Surrogate-model predictions

TiAl(101) deposited on YB2(10−11) / estimated r2SCAN+rVV10 (remark: this method has passed no lab check, and failed one on pairs that react) / work of separation (WoS) 2.77 J/m²
YCuO2(11-20) [P63/mmc]/RuAs2(001) [Pnnm] junction / estimated r2SCAN+rVV10 / work of interfacial separation 1.31 J/m²
NaInS2(10-14) [R-3m]/Bi2Se3O10(100) [C2/c] junction / estimated r2SCAN+rVV10 / work of interfacial separation 0.38 J/m²
ScAs(100) [Fm-3m]/Ti5Al2C3(0001) [R-3m] junction / estimated r2SCAN+rVV10 / work of interfacial separation 3.16 J/m²
Ga(001) [Cmce]/ZrAl3(101) [I4/mmm] junction / estimated r2SCAN+rVV10 / work of interfacial separation 2.44 J/m²
Nb4AlC3(0001) [P63/mmc]/ZnSiO3(100) [C2/c] junction / estimated r2SCAN+rVV10 (remark: this method failed a lab check: work of separation) / work of interfacial separation 2.42 J/m²
C2/m Pt3Si(110) on Pnma LaRhO3(110) / estimated r2SCAN+rVV10 (remark: this method failed a lab check: work of separation) / work of interfacial separation 2.65 J/m²
Pt2Ge(10-10) [P-62m]/ZrSe3(001) [P21/m] junction / estimated r2SCAN+rVV10 (remark: this method failed a lab check: work of separation) / work of interfacial separation 0.94 J/m²
Ga(111) [Cmce]/DyCl3(010) [Cmcm] junction / estimated r2SCAN+rVV10 (remark: this method failed a lab check: work of separation) / work of interfacial separation 0.37 J/m²
Ca3WO6(010) [P21/c]/CaF2(110) [Fm-3m] junction / estimated r2SCAN+rVV10 / work of interfacial separation 1.18 J/m²
Ta(100) [Im-3m]/LiC(101) [Immm] junction / estimated r2SCAN+rVV10 (remark: this method failed a lab check: work of separation) / work of interfacial separation 2.58 J/m²
TaNi2(001) [I4/mmm]/SrHg(100) [Pm-3m] junction / estimated r2SCAN+rVV10 / work of interfacial separation 2.54 J/m²
TmTl(110) [Pm-3m]/WB2(0001) [P63/mmc] junction / estimated r2SCAN+rVV10 / work of interfacial separation 3.37 J/m²
RuAl(110) deposited on NiGe(111) / estimated r2SCAN+rVV10 (remark: this method has passed no lab check, and failed one on pairs that react) / work of separation (WoS) 3.7 J/m²
NiSb(10-11) [P63/mmc]/SiC(100) [F-43m] junction / estimated r2SCAN+rVV10 (remark: this method failed a lab check: work of separation) / work of interfacial separation 3.66 J/m²
La(001) deposited on Ti-terminated Ti2SnC(0001) / estimated r2SCAN+rVV10 (remark: this method has passed no lab check, and failed one on pairs that react) / work of separation (WoS) 2.51 J/m²